Source of all values: a machine-learned model estimating the named method's output, not calculations or measurements. Some random noise has been added.

ML-estimated hybrid DFT (HSE06) association energy (neutral pair from neutral constituents, positive means attraction) for the Li-P pair (Li_Zn–P_Zn) in cubic zinc selenide: about 2.9 eV.
Entry for an interstitial Ta atom at the boundary between Si(111) and a film of NiGe (MnP type) (remark: an idealized interface): ML-estimated DFT (r2SCAN) dopant segregation energy (positive if the dopant prefers the semiconductor interior to every interface site) = about -2.6 eV.
The entry for a vacancy of Ti next to interstitial Ag in anatase TiO2 (I41/amd) records the ML-estimated hybrid DFT (HSE06) pairing energy (neutral defects, positive if bound) as 5.3 eV.
What does ML-estimated hybrid DFT (HSE06) give for the E_bind (energy released on pairing) for neutral pair from neutral constituents of Hf at the Si position neighboring In at the Si position in zinc-blende Si0.5Ge0.5 (chemically ordered alloy)? 0.37 eV.
In this work, the sequential binding energy (energy with which the preformed neutral cluster holds one further neutral interstitial) for the In2V complex in Si after capturing a single F interstitial at the ML-estimated hybrid DFT (HSE06) level is 2.6 eV.
Modelling NiAl(110)/ZrSi(111) (FeB type) with Cl at 11.0 atoms per nm² between film and substrate (remark: this method has passed no lab check, and failed one on pairs that react) with ML-estimated r2SCAN+rVV10, one finds that the relaxed film-substrate work of separation is 0.7 J/m².
